A fitted model's guesses (not simulated directly):

## monolayer PdSe2 on TaC(100)
ML-r2SCAN+rVV10 with HSE06 band edges results
remark: this method failed a lab check
Φ_Bn: 0.8 eV

## single-layer WSSe (S side down) on a zinc (0001) electrode
ML-r2SCAN+rVV10 results
work of adhesion W_adh for rigid separation: 0.4 J m⁻²

## Ag6MgAl [No. 187]
ML-DFT (r2SCAN) results
bulk modulus K: 98 GPa

## zirconium monosilicide (010) on top of tetragonal barium titanate (100)
ML-r2SCAN+rVV10 results
remark: this method failed a lab check
work of separation W_sep: 1.6 J m⁻²

## Mg2In2Te5 [No. 5]
ML-DFT (r2SCAN) results
m_h: 0.9 m0

## melt-quenched amorphous Ga–Ta–Se (8 at.% Ga, 6 at.% Ta and 86 at.% Se)
an ML model of a learned potential results
mass density ρ_m: 4.4 g cm⁻³

## Li5InSn [No. 160]
ML-DFT (r2SCAN) results
estimated bandgap: 0.0 eV

## melt-quenched amorphous SiAlBON (20.1 at.% Si, 10.8 at.% Al, 7.7 at.% B, 48.5 at.% O and 12.9 at.% N)
ML-r2SCAN with HSE06's shift results
remark: a learned potential made the glass; this method failed a lab check
estimated E_g (Tauc): 5.8 eV

## RhCP4 [No. 123]
ML-r2SCAN+rVV10 results
bulk modulus K: 174 GPa

## Mg2Si2As3P [No. 5], Si-site vacancy
ML-r2SCAN+rVV10 with HSE06 band edges results
remark: further charges may be stable
donor level (+/0) above E_v: 0.6 eV

## amorphous Y86Si14 oxynitride with 15% N
ML-r2SCAN+rVV10 results
remark: a learned potential made the glass
energy of formation from the elements: -3.4 eV per atom

## CdAlTe2 [No. 122], antisite Al on the Te sublattice
ML-hybrid DFT (HSE06) results
remark: further charges may be stable
acceptor level (0/−) above E_v: 1.0 eV

## Sr3PtCu [No. 11]
ML-DFT (r2SCAN) results
plasma energy: 2.6 eV

## HfNi15Sb4 (110) surface [No. 123]
ML-RPBE results
HCOO adsorption energy (RPBE): -1.9 eV

## melt-quenched amorphous Sb–Te (14 at.% Sb and 86 at.% Te)
ML-r2SCAN+D3 results
remark: a learned potential made the glass
form. energy: 0.1 eV per atom

## YPd3–cadmium selenide (0001) interface
ML-DFT (r2SCAN) results
energy per unit interface area: 0.0 J m⁻²